{"formula": "Pb(111) coating on rutile-type ZnF2(100)", "xc": "ML-r2SCAN+rVV10 with HSE06 band edges", "Φ_Bn [eV]": 0.29}
{"formula": "CoAl(110) coating on B-type pentoxide-type Ta2O5(110)", "xc": "ML-r2SCAN+rVV10 with HSE06 band edges", "Φ_Bn [eV]": 1.48}
{"formula": "Pt(001) coating on pseudobrookite-type Ta3N5(011)", "xc": "ML-r2SCAN+rVV10 with HSE06 band edges", "Φ_Bn [eV]": 0.59}
{"formula": "Ru(0001) coating on TiO2(101) (anatase type)", "xc": "ML-r2SCAN+rVV10 with HSE06 band edges", "Φ_Bn [eV]": 0.27}
{"formula": "NiAl(110) coating on SiO2(100) (rutile type)", "xc": "ML-r2SCAN+rVV10 with HSE06 band edges", "Φ_Bn [eV]": 2.63}
{"formula": "Pt3Sn(111) coating on zircon-type HfSiO4(101)", "xc": "ML-r2SCAN+rVV10 with HSE06 band edges", "Φ_Bn [eV]": 4.21}
{"formula": "Cd(0001) on CaMoO4(001) (scheelite structure)", "xc": "ML-r2SCAN+rVV10 with HSE06 band edges", "Φ_Bn [eV]": 0.47}
{"formula": "Cr(110) on SrSnO3(001) (orthorhombic perovskite structure)", "xc": "ML-r2SCAN+rVV10 with HSE06 band edges", "Φ_Bn [eV]": -0.25}
{"formula": "Co(0001) coating on β-NaFeO2-type LiGaO2(010)", "xc": "ML-r2SCAN+rVV10 with HSE06 band edges", "Φ_Bn [eV]": 1.53}
{"formula": "CuAu(101) coating on Li-terminated γ-LiAlO2-type LiAlO2(101)", "xc": "ML-r2SCAN+rVV10 with HSE06 band edges", "Φ_Bn [eV]": 3.20}
{"formula": "NiAl(110) coating on X2 oxyorthosilicate-type Y2SiO5(001)", "xc": "ML-r2SCAN+rVV10 with HSE06 band edges", "Φ_Bn [eV]": 2.95}
{"formula": "Pt3Sn(111) coating on rhombohedral oxyfluoride-type YOF(0001)", "xc": "ML-r2SCAN+rVV10 with HSE06 band edges", "Φ_Bn [eV]": 3.85}
{"formula": "Pb(111) coating on fluorite-type CaF2(111)", "xc": "ML-r2SCAN+rVV10 with HSE06 band edges", "Φ_Bn [eV]": 3.60}
{"formula": "Zr(0001) coating on rhombohedral trifluoride-type AlF3(10−10)", "xc": "ML-r2SCAN+rVV10 with HSE06 band edges", "Φ_Bn [eV]": 3.14}
{"formula": "Ag(001) coating on cubic perovskite-type KMgF3(110)", "xc": "ML-r2SCAN+rVV10 with HSE06 band edges", "Φ_Bn [eV]": 3.33}
{"formula": "Cd(0001) on MgSiN2(100) (β-NaFeO2 structure)", "xc": "ML-r2SCAN+rVV10 with HSE06 band edges", "Φ_Bn [eV]": 3.20}
{"formula": "Ir(111) on NaCl(001) (rock salt structure)", "xc": "ML-r2SCAN+rVV10 with HSE06 band edges", "Φ_Bn [eV]": 3.63}
{"formula": "CuAu(101) coating on Al2O3(11−20) (corundum type)", "xc": "ML-r2SCAN+rVV10 with HSE06 band edges", "Φ_Bn [eV]": 3.50}
{"formula": "Os(0001) on CaO(001) (rock salt structure)", "xc": "ML-r2SCAN+rVV10 with HSE06 band edges", "Φ_Bn [eV]": 3.05}
{"formula": "Ta(110) on Si2N2O(010) (sinoite structure)", "xc": "ML-r2SCAN+rVV10 with HSE06 band edges", "Φ_Bn [eV]": 3.69}
{"formula": "Na(110) coating on rock salt-type CaO(001)", "xc": "ML-r2SCAN+rVV10 with HSE06 band edges", "Φ_Bn [eV]": 1.86}
{"formula": "Ru(0001) coating on scheelite-type BaWO4(001)", "xc": "ML-r2SCAN+rVV10 with HSE06 band edges", "Φ_Bn [eV]": 2.04}
{"formula": "TiN(001) coating on Si3N4(0001) (β-silicon nitride type)", "xc": "ML-r2SCAN+rVV10 with HSE06 band edges", "Φ_Bn [eV]": 3.44}
{"formula": "NiAl(110) coating on thortveitite-type Y2Si2O7(110)", "xc": "ML-r2SCAN+rVV10 with HSE06 band edges", "Φ_Bn [eV]": 2.29}
{"formula": "Na(110) coating on antifluorite-type Li2O(110)", "xc": "ML-r2SCAN+rVV10 with HSE06 band edges", "Φ_Bn [eV]": 2.68}
{"formula": "TiN(001) on ZrO2(100) (polar orthorhombic hafnia structure)", "xc": "ML-r2SCAN+rVV10 with HSE06 band edges", "Φ_Bn [eV]": 1.19}
{"formula": "CuZn(110) coating on TiO2-terminated cubic perovskite-type SrTiO3(001)", "xc": "ML-r2SCAN+rVV10 with HSE06 band edges", "Φ_Bn [eV]": 0.30}
{"formula": "Pd(111) coating on wurtzite-type GaN(10−10)", "xc": "ML-r2SCAN+rVV10 with HSE06 band edges", "Φ_Bn [eV]": 1.77}
{"formula": "Pt(111) coating on wurtzite-type ZnO(10−10)", "xc": "ML-r2SCAN+rVV10 with HSE06 band edges", "Φ_Bn [eV]": 0.72}
{"formula": "Cr(110) coating on β-NaFeO2-type LiGaO2(010)", "xc": "ML-r2SCAN+rVV10 with HSE06 band edges", "Φ_Bn [eV]": 0.96}
{"formula": "Cr(110) coating on BaO-terminated cubic perovskite-type BaTiO3(001)", "xc": "ML-r2SCAN+rVV10 with HSE06 band edges", "Φ_Bn [eV]": 0.37}
{"formula": "Ni(111) coating on Zr-terminated orthorhombic perovskite-type CaZrO3(010)", "xc": "ML-r2SCAN+rVV10 with HSE06 band edges", "Φ_Bn [eV]": 2.45}